We used a machine-learned model to estimate what the named method would give for every value below; these are not calculations or measurements. Some random noise has been added.

ML-predicted r²SCAN puts the segregation energy for an interstitial Mn atom at the interface of Eu (bcc) on Si(100) (remark: an idealized interface) at about -2.4 eV.
What does ML-predicted r²SCAN give for the best-site segregation energy (interface minus semiconductor interior) of substitutional Se on the Si site at the junction of CaGe and Si(100) (remark: an idealized interface)? about -2.53 eV.
In ML-predicted HSE06, the binding energy (positive if they attract) (between neutral defects) associated with germanium-site barium adjacent to germanium-site scandium in zinc-blende Si0.5Ge0.5 (atomically ordered alloy) is 1.6 eV.
According to ML-predicted HSE06, the interstitial-to-cluster binding energy for a dopant-vacancy complex of composition C4V in Ge after capturing one Fe atom in an interstitial position (remark: all defects neutral) equals 2.4 eV.
As for a Co substitutional on Cd paired with a Ge substitutional on Cd (Co_Cd–Ge_Cd) in cubic CdTe, the pair binding energy (neutral defects, energy released on pairing) with ML-predicted HSE06 comes out at 0.6 eV.
